Machine-learning estimates, not calculations

[ML-estimated HSE06] 3C-carborundum (F4̄3m), B-Na pair (B_C–Naᵢ): binding energy for B_C⁻ + Naᵢ⁺ -> (B_C–Naᵢ)⁰ (energy released on pairing) = 0.9 eV